Q: What does ML-r²SCAN+rVV10 with HSE06 band edges give for I-42d ZnGeAs2(100)/P63/mmc WS2(0001)?
A: The conduction offset (film less substrate) is 0.1 eV.

Q: What does ML-r²SCAN give for Hf4ZnAs2 in Cmcm, #63?
A: The reflectance (550 nm) is 47 %.